Machine-learning estimates, not calculations

[estimated r2SCAN] 4H-SiC, +2 state of diffusing Mn interstitials: activation energy for migration = 2.85 eV
[surrogate HSE06] HfO2 in Pca21, substitutional sodium on the hafnium sublattice paired with interstitial chromium (remark: shallow levels aren't counted): transition level above valence band (-4/-5) = 5.9 eV
[ML-estimated HSE06] m-ZrO2, calcium atom occupying a zirconium site paired with an extra, interstitial oxygen atom: charge-neutral pair binding energy = 1.4 eV